Estimates, from a fitted model

For each compound: ML-estimated Poisson's ratio ν; ML-estimated characteristic Debye temperature [K]; ML-estimated thermal conductivity κ [W/(cm K)]
SrMg4GeH18C6: 0.25 461 0.0234
Cr0.94Mo0.06Si: 0.20 678 0.050
InIr: 0.38 228 0.337
Y0.7Lu0.3Si1.67 (space group No. 191): 0.25 407 0.140
ErAgTe2: 0.30 178 0.0092
Sn2O6W: 0.27 345 0.0355
AlNi0.99Pt0.01 (space group No. 221): 0.31 482 0.80
In2Ru2O7: 0.32 489 0.056
Ta0.08Al0.528Ga0.352Co3.04: 0.34 388 0.184
Li5Re0.85W0.15O6: 0.24 519 0.0262
CsO3: 0.33 152 0.0085
Ge2SiZr3 (space group P63/mmc): 0.24 448 0.204
MoNbFe: 0.31 401 0.147
TiSe0.04S1.96: 0.21 326 0.0492
Pt3Zr2C3O2 (space group Fm-3m): 0.36 289 0.099
Ca9Ti2V8N: 0.29 284 0.0404
Dy2Ba0.4Sr0.6Al2O7: 0.24 558 0.0303
NiMoPt: 0.31 381 0.365
Mn3Pb (space group Pmmn): 0.27 232 0.0333
Cu0.5Ni0.5O: 0.32 439 0.109
Hf0.95Zr0.05N0.967: 0.26 438 0.56
Ti2CTe: 0.23 474 0.207
Y2Sb: 0.26 276 0.084
W0.76Mo0.24: 0.29 390 1.29
CoNi3B2: 0.31 535 0.238
InAu5: 0.41 150 0.70
C2H2N3Te: 0.30 200 0.0277
N0.91Br0.8C0.2: 0.30 144 0.0169
Sc3Al2Si3: 0.21 556 0.275
Ti2N2O (space group Cmc21): 0.30 575 0.074
Gd3TaGe2N2O8: 0.29 411 0.0193
Cr2MnAu2: 0.31 276 0.275